{"formula": "RbCr(SO4)2", "sg": "P-3", "xc": "ML-r²SCAN+U", "compression modulus [GPa]": 30.7}
{"formula": "hexagonal Ga3Ta2Zr3", "sg": "P63/mcm", "xc": "ML-r²SCAN", "plasma frequency [eV]": 2.51}
{"formula": "monoclinic Ca5CuSiSnO6", "sg": "Pc", "xc": "ML-HSE", "estimated band-gap energy [eV]": 0.42}
{"formula": "NaLi3BrN", "sg": "P4/mmm", "xc": "ML-r²SCAN", "electron effective mass m* [m0]": 0.34}